Within ML-DFT (r2SCAN), tetragonal LaRhGa5 (P4/mmm) is found to have a density of states at the Fermi level of 0.285 per eV per atom. Within ML-DFT (r2SCAN), LaAlRhPt (Cmcm) is found to have a single-crystal elastic constant C13 of 97 GPa. Within ML-revTPSS, CuNi3 (R-3m) is found to have a maximum on-site magnetic moment of 0.62 Bohr magnetons. rhombohedral Sc3Pd4Mg (R-3m) was studied in ML-DFT (r2SCAN), where its imaginary part of the dielectric constant at a wavelength of 633 nm equals 5.5. Within ML-DFT (r2SCAN), tetragonal Gd5Er10Ta8Ga3Mo4 (P4/mmm) is found to have a smallest principal Drude plasma energy ħω_p of 1.55 eV. Within ML-DFT (r2SCAN), monoclinic Ba2MgAg2 (C2/m) is found to have a volumetric mass density of 5.03 g/cm^3. Within ML-DFT (r2SCAN), La5Y5Si4NiRh (Pnma) is found to have a mean-field ordering temperature of 50 K. Within ML-r²SCAN+rVV10, monoclinic CoZnSe4 (C2/m) is found to have a smallest principal Drude plasma energy ħω_p of 2.25 eV. Within ML-r²SCAN+U, Mg14NiCoO16 (Pmmm) is found to have a splitting between the top valence band and the next same-spin band of 0.064 eV. Within ML-r²SCAN+rVV10, lead (111) on a beryllium aluminate (100) substrate (remark: this method failed a lab check) is found to have a wetting angle θ of 25 degrees. Within ML-r²SCAN+U+rVV10 shifted to the HSE06 gap, monoclinic K3Mn4Ga2Ag3Cl20 (P21/m) is found to have a η_max of an ideal 0.5 μm thick solar cell (direct transitions only) of 0.0 %. Within ML-DFT (r2SCAN), triclinic Pb4Zr3TiO12 (P1) is found to have an electronic contribution to the polarizability of 41.4 Å³ per formula unit. monoclinic Ca12La5Zn5Sn2 (P2/m) was studied in ML-DFT (r2SCAN), where its interband part of Im ε(ω) at a photon energy of 0.5 eV equals 60. tetragonal Nb21Si3B7N (P4mm) was studied in ML-DFT (r2SCAN), where its single-crystal elastic constant C44 equals 134.4 GPa. Within ML-r²SCAN+SOC, orthorhombic CaSeO4 (Cmcm) is found to have a conduction-band spin-splitting coefficient α of 0.0000 eV Å. Within ML-DFT (r2SCAN), orthorhombic TaNbAg2B4 (Amm2) is found to have a smallest principal Drude plasma energy ħω_p of 3.15 eV. cubic ZnGaCr4Se8 (F-43m) was studied in ML-DFT (r2SCAN), where its single-crystal elastic constant C44 equals 39.9 GPa. Within ML-DFT (r2SCAN), cubic ScCo2Pb (Fm-3m) is found to have an energy of the lowest non-ferromagnetic order relative to the ferromagnetic state of -67 meV per magnetic atom. Within ML-DFT (r2SCAN), Na2Tm2B2TeO10 (P21/c) is found to have a κ_min of 1.26 W/mK. orthorhombic Ni5Pd (Cmmm) was studied in ML-DFT (r2SCAN), where its Young's modulus equals 240 GPa. Within ML-DFT (r2SCAN), orthorhombic Hf2In2Sn (Cmmm) is found to have an incompressibility K of 95 GPa. Within ML-r²SCAN shifted to the HSE06 gap, triclinic RhGeS (P-1) is found to have a predicted excess of the optical onset over the energy gap of 0.257 eV. trigonal Ca4Sb2O9 (P-3c1) was studied in ML-DFT (r2SCAN), where its phonon free energy at 298 K equals 39 meV/atom. monoclinic BeFeIO6 (Pc) was studied in ML-DFT (r2SCAN), where its magnetization M equals 0.000 μB per atom.